Values estimated by a neural network for materials that may not exist (not first-principles results):

crystal & symmetry & functional & estimated E_g [eV] \\
\hline
ZnGeC & Cmmm & ML-r2SCAN meta-GGA & 0.00 \\